crystal & space group & case & method & remark & result \\
\hline
amorphous Fe–Ni–P–C (60 at.% Fe, 21 at.% Ni, 9 at.% P and 10 at.% C) & - & - & ML-r2SCAN & a learned potential made the glass & average distance between bonded atoms 2.50 Å \\
SrCF & C2/m & - & ML-r2SCAN & - & infrared intensity sum 736 km/mol \\
Na2Zr3OF12 & R-3m & at 300 K & ML-r2SCAN & - & median phonon mean free path for heat conduction 10 nm \\
InPd8Te2 & Pmc2_1 & - & ML-r2SCAN & - & ρλ 24 ×10⁻¹⁶ Ω m² \\
Rh2FeZr & P4/mmm & - & ML-r2SCAN & - & lateral contraction ratio ν 0.34 \\
Cl2ZrF11 & P-6m2 & - & ML-r2SCAN & - & lightness (L*) 38 \\
Y5Ni & I4/mcm & - & ML-r2SCAN & - & dielectric loss factor ε″ at 633 nm wavelength 16 \\
CdMg2Se3 & Cc & chromium atom occupying a magnesium lattice site (Cr_Mg), in the growth that favours it most & ML-r2SCAN+rVV10 with HSE06 band edges & further charges may be stable & defect formation energy of the +1 charge state for EF at the valence band edge -0.2 eV \\